Surrogate-model predictions

formula & theory & remark & work of separation W$_{sep}$ [J/m2] \\
\hline
Ru(0001)/Y$_{2}$BiO$_{2}$(001) interface & ML-r²SCAN+rVV10 & - & 3.14 \\
ErMg(110)/Y$_{2}$MoO$_{6}$(010) interface & ML-r²SCAN+rVV10 & this method failed a lab check: work of separation & 2.81 \\
R-3m Bi4Se3(0001) on Fm-3m Li2O(111) & ML-r²SCAN+rVV10 & this method failed a lab check: work of separation & 0.27 \\
Li(100)/ScAl$_{3}$C$_{3}$(10-12) interface & ML-r²SCAN+rVV10 & this method failed a lab check: work of separation & 1.92 \\
Fm-3m TiN(100) on P63/mmc Re(0001) & ML-r²SCAN+rVV10 & - & 2.82 \\
ZnSe(110)/HgCdTe$_{2}$(100) [zincblende (110)] interface & ML-r²SCAN+rVV10 & - & 0.23 \\
Ta$_{2}$B(001)/ThOS(001) interface & ML-r²SCAN+rVV10 & this method failed a lab check: work of separation & 2.6 \\
P63/mmc Hf3Al3C5(0001) on P-3m1 PdTe2(0001) & ML-r²SCAN+rVV10 & - & 1.86 \\
Fm-3m Cu(111) on Pm-3m TiTc(100) & ML-r²SCAN+rVV10 & - & 3.51 \\
Zn(0001)/Sb$_{2}$Te$_{3}$(0001) interface & ML-r²SCAN+rVV10 & this method failed a lab check: work of separation & 0.47 \\
Na(111)/6H SiC(10-10) interface & ML-r²SCAN+rVV10 & this method failed a lab check: work of separation & 1.94 \\
LiPb(11-20)/TaN(10-11) [P-62m] interface & ML-r²SCAN+rVV10 & - & 1.79 \\
Pt$_{5}$Se$_{4}$(001)/TaTe$_{4}$(100) interface & ML-r²SCAN+rVV10 & - & 0.7 \\
AlB$_{2}$(10-11)/wurtzite CuI(10-10) interface & ML-r²SCAN+rVV10 & this method failed a lab check: work of separation & 0.77 \\
P41212 Ti5Si4(001) on P-6m2 ZrTe(11-20) & ML-r²SCAN+rVV10 & - & 2.36 \\
La$_{3}$TaO$_{7}$(110)/CuRhO$_{2}$(10-14) interface & ML-r²SCAN+rVV10 & - & 1.73 \\
YPt$_{2}$(111)/Ni$_{5}$Ge$_{3}$(100) interface & ML-r²SCAN+rVV10 & - & 3.5 \\
Lu(10-10)/Ir(100) interface & ML-r²SCAN+rVV10 & - & 5.88 \\
ScAlN$_{2}$(110) [wurtzite (10-10)]/PbS(110) interface & ML-r²SCAN+rVV10 & - & 1.09 \\
F-43m ScNiBi(110) on P-43m Cu3TaS4(110) & ML-r²SCAN+rVV10 & - & 1.23 \\
YB$_{6}$(110)/BaMoO$_{3}$(100) interface & ML-r²SCAN+rVV10 & - & 2.73 \\
PtAs$_{2}$(110)/CdSnAs$_{2}$(110) interface & ML-r²SCAN+rVV10 & - & 1.37 \\
Nb(100)/NbRh$_{3}$(100) interface & ML-r²SCAN+rVV10 & - & 4.78 \\
Fm-3m Cu(111) on I4/mmm OsAl2(001) & ML-r²SCAN+rVV10 & this method failed a lab check: work of separation & 3.12 \\
SiC(100) [F-43m]/SrSe(100) interface & ML-r²SCAN+rVV10 & - & 2.04 \\
R-3m PdCoO2(01-15) on I-42d CuAlTe2(110) & ML-r²SCAN+rVV10 & this method failed a lab check: work of separation & 1.65 \\
ZrSiS(001)/ZrRh$_{3}$(100) interface & ML-r²SCAN+rVV10 & - & 2.27 \\
Ba$_{3}$Nb$_{2}$O$_{8}$(01-12)/ZnSb(001) interface & ML-r²SCAN+rVV10 & - & 0.61 \\
Pm-3m PbTiO3(100) on I4/mcm BaTe2(101) & ML-r²SCAN+rVV10 & - & 0.7 \\
Sr(10-11)/SrAgP(10-10) interface & ML-r²SCAN+rVV10 & this method failed a lab check: work of separation & 1.24 \\
Pnma NiGe(011) on I41/amd Mo2N(001) & ML-r²SCAN+rVV10 & - & 2.49 \\
P63/mmc Ti(10-11) on Pnma NiGe(101) & ML-r²SCAN+rVV10 & - & 4.28 \\